Surrogate-model predictions for real and hypothetical materials (not simulated directly).

We ran ML-r2SCAN+rVV10 with HSE06 band edges on Hf(0001) on a Sr-ended SrZrO3(101) (orthorhombic perovskite type) substrate and found that its electron barrier is 0.7 eV. We ran ML-r2SCAN+rVV10 with HSE06 band edges on Rh(001) on an InTaO4(010) (wolframite type) substrate and found that its electron barrier is 2.0 eV.